Calculated results with some random noise added

- ZB GaAs, complex of In on the Ga site and a Ga vacancy: approximate HSE06 (remark: In_Ga–v_Ga can rearrange into a lower defect) ε(-1/-2) referenced to the valence band edge 0.45 eV
- cubic Y2O3, Ca_Y-Ca_Y complex: approximate HSE06 (remark: the host may rearrange around Ca_Y–Ca_Y(+1); the host may rearrange around Ca_Y(+1)) binding energy (attraction positive) for Ca_Y(0) + Ca_Y(+1) → Ca_Y–Ca_Y(+1) 0.44 eV
- wurtzite AlN (P63mc), interstitial H next to Ge at a site normally held by Al: approximate HSE06 ε(+2/0) − E_V 3.04 eV
- monoclinic Ga2O3, Al on Ga's site next to Si on Ga's site: approximate HSE06 binding energy in the neutral charge state 0.37 eV
- ZnS (F-43m), interstitial H carrying total charge -1, zinc-blende: approximate r2SCAN long-range migration barrier (in all three dimensions) 1.19 eV
- diamond cubic Si (Fd-3m), complex of the Au_Si substitutional defect and interstitial H at nearest-neighbour separation: approximate HSE06 (remark: at or just beyond a band edge in HSE06) E(+2/+1) − E_VBM 0.04 eV
- monoclinic HfO2 (P21/c), Ti on Hf's site: approximate HSE06 E(+1/0) − E_VBM -0.18 eV
- bixbyite In2O3 (Ia-3), Hf atom occupying an In site paired with a H interstitial: approximate HSE06 binding energy (positive if they attract) (Hf_In(+1) + H_i(+1) → Hf_In–H_i(+2)) -0.25 eV
- 4H-SiC, phosphorus replacing a silicon atom beside oxygen on the carbon site: approximate HSE06 binding energy of the +3 complex -1.79 eV
- monoclinic ZrO2 (P21/c), carbon substituting for oxygen beside a carbon atom occupying an oxygen site: approximate HSE06 (remark: a level of C_O–C_O may be missing) energy lowering upon pairing, C_O(+1) + C_O(+3) → C_O–C_O(+4) 5.43 eV
- sinoite (Si2N2O), nearest-neighbor pair of the Si vacancy and substitutional F on the O sublattice: approximate HSE06 ε(-1/-2) above the valence band maximum 3.14 eV
- BN, Zn_int^+2, hexagonal: approximate r2SCAN migration barrier (within the (0 0 1) plane) 0.02 eV
- HfZrO4 (Pc), complex of La substituting for Zr and Y substituting for Zr, an ordered alloy: approximate HSE06 pair binding energy at total charge -2 -0.1 eV
- alpha-quartz SiO2 (P3221), Ga on the Si sublattice and Ga at a site normally held by Si side by side: approximate HSE06 transition level above valence band (0/-1) 1.64 eV
- wurtzite ZnO (P63mc), Cl occupying one O site and Mg substituting for Zn side by side: approximate HSE06 neutral complex dissociation energy -0.13 eV
- hexagonal GaN, interstitial H as a nearest neighbour of an extra H atom between lattice sites: approximate HSE06 binding energy, neutral complex from neutral partners 2.97 eV
- C (Fd-3m), first-neighbour pair formed by S occupying one C site and N at a site normally held by C: approximate HSE06 binding energy for all-neutral constituents 2.78 eV
- cuprite (Cu2O), N_O substitutional defect adjacent to N substituting for O: approximate HSE06 energy of the +1/0 transition above the valence band top 0.72 eV
- zinc-blende CdTe, F substituting for Te: approximate HSE06 ε(+1/-1) above the valence band maximum 1.23 eV
- beta-Si3N4, first-neighbour pair formed by Mg substituting for Si and C occupying one N site: approximate HSE06 (remark: C_N–Mg_Si can rearrange into a lower defect) binding energy with pair and constituents neutral 2.13 eV
- rock-salt MgO, B_Mg-F_O complex: approximate HSE06 (remark: B_Mg–F_O can rearrange into a lower defect) complex binding energy for total charge 0 1.1 eV
- orthorhombic NiSi, Ga on Ni moving with a neighbouring V_Ni: approximate r2SCAN long-range migration barrier (along [0 1 0]) 2.6 eV
- rutile GeO2, As atom at an interstitial site with charge +3: approximate r2SCAN hopping barrier for long-range diffusion (along [0 1 0]) 1.34 eV
- zinc-blende InP (F-43m), Mg replacing an In atom paired with O replacing a P atom: approximate HSE06 binding energy (positive if they attract) (Fermi level at the conduction band's bottom) 1.09 eV